Calculated results with some random noise added

Q: What does approximate HSE06 give for a F_O substitution beside Cl replacing an O atom in alpha-Al2O3?
A: The thermodynamic charge transition level (0/-2) from the valence band is 7.75 eV.